Task: estimate the ML-r2SCAN result for CaSr$_2$O$_3$ (P-3m1).
Answer: highest longitudinal-optic (LO) polar mode frequency 506 cm-1

Q: What does ML-r2SCAN give for BiSrRaSbO$_6$ (R3)?
A: The highest longitudinal-optic (LO) polar mode frequency is 671 cm-1.

Task: estimate the ML-r2SCAN and r2SCAN+rVV10 result for Ba$_2$LiBr$_5$ (P6$_3$/m).
Answer: highest longitudinal-optic (LO) polar mode frequency 341 cm-1

Q: What does ML-r2SCAN and r2SCAN+rVV10 give for Ag2SrSnS4 (Pc)?
A: The highest longitudinal-optic (LO) polar mode frequency is 370 cm-1.